Estimates from a network trained on simulations for real and hypothetical materials (not first-principles results)

Al7Sc6Ba3Si2C3 (space group P-62m) / ML-r2SCAN meta-GGA / modulus of elasticity in shear: 49 GPa